monolayer α-In$_2$Se$_3$ (tetrahedral In down) supported on PtTe$_2$ by ML-r2SCAN+rVV10 -> unrelaxed work of separation 0.29 J/m²
monolayer HfSe$_2$ supported on Tl(10$\bar{1}$0) by ML-r2SCAN+rVV10 -> unrelaxed work of separation 0.48 J/m²